Properties predicted by machine learning for materials that may not exist (not calculations).

[ML-r²SCAN] Y₃InCo₂ (Pmm2, #25): bandwidth of hyperbolic dispersion = 0.00 eV
[ML-r²SCAN] Sc₃MgAl₂ (P4/mmm, #123): bandwidth of hyperbolic dispersion = 0.00 eV
[ML-r²SCAN] Pt₂HfSn (Cmcm, #63): bandwidth of hyperbolic dispersion = 0.00 eV
[ML-r2SCAN+rVV10] CaSnS₂F (P4/nmm, #129): bandwidth of hyperbolic dispersion = 1.17 eV
[ML-r²SCAN] Mg2Rh12As7 (P-6): bandwidth of hyperbolic dispersion = 0.00 eV
[ML-r²SCAN] Zr₃Zn₂Au₃ (P6̄2m, #189): bandwidth of hyperbolic dispersion = 0.00 eV
[ML-r2SCAN+rVV10] Y₆SbS₅ (C2/m, #12): bandwidth of hyperbolic dispersion = 0.00 eV
[ML-r²SCAN] BaTiAuSn₂ (I4̄m2, #119): bandwidth of hyperbolic dispersion = 0.00 eV
[ML-r²SCAN] Y2SiSe (R-3m): bandwidth of hyperbolic dispersion = 0.00 eV
[ML-r²SCAN] LaRhPdAs₂ (I4̄m2, #119): bandwidth of hyperbolic dispersion = 0.00 eV
[ML-r²SCAN] Sr₂Cu₃AuZn₄ (P4̄m2, #115): bandwidth of hyperbolic dispersion = 0.00 eV
[ML-r²SCAN] YZn₂Ru₂ (P4/mbm, #127): bandwidth of hyperbolic dispersion = 0.00 eV
[ML-r²SCAN] Ho₆Ni₂Sn (Immm, #71): bandwidth of hyperbolic dispersion = 0.00 eV
[ML-r²SCAN] BaPdPt2 (Pmmn): bandwidth of hyperbolic dispersion = 0.07 eV
[ML-r²SCAN] CaLaCo₂Mo₂C₄ (C2/m, #12): bandwidth of hyperbolic dispersion = 0.00 eV
[ML-r²SCAN] Ca₃Ir₇B₂ (R3̄m, #166): bandwidth of hyperbolic dispersion = 0.00 eV